ML-r²SCAN+rVV10 with HSE06 band edges gives F-43m AlSb(110) on F-43m ScNiBi(110) an Ev(AlSb) - Ev(ScNiBi) of -0.96 eV.
ML-r²SCAN+rVV10 with HSE06 band edges gives the MgTe2(100)/ZrSiO4(100) heterojunction an Ev(MgTe2) - Ev(ZrSiO4) of 4.08 eV.
ML-r²SCAN+rVV10 with HSE06 band edges gives the SrMg2As2(0001)/NiTiO3(0001) heterojunction an Ev(SrMg2As2) - Ev(NiTiO3) of 2.84 eV.
ML-r²SCAN+rVV10 with HSE06 band edges gives the AlF3(11-20)/CuGaSe2(110) heterojunction an Ev(AlF3) - Ev(CuGaSe2) of -7.00 eV.
ML-r²SCAN+rVV10 with HSE06 band edges predicts that R-3 MgTiO3(01-12) on P21 HfZrO4(102) [ferroelectric hafnia (210)] has an Ev(MgTiO3) - Ev(HfZrO4) of -0.36 eV.
ML-r²SCAN+rVV10 with HSE06 band edges gives the LaYO3(110)/CaNb2O4(010) heterojunction an Ev(LaYO3) - Ev(CaNb2O4) of -3.77 eV.
ML-r²SCAN+rVV10 with HSE06 band edges gives F-43m GaSb(111)A on P63/mmc MoS2(0001) an Ev(GaSb) - Ev(MoS2) of 1.11 eV.
ML-r²SCAN+rVV10 with HSE06 band edges predicts that P63mc InN(10-10) on I4mm BaSrTi2O6(110) [perovskite (100)], fit 2 has an Ev(InN) - Ev(BaSrTi2O6) of 1.23 eV.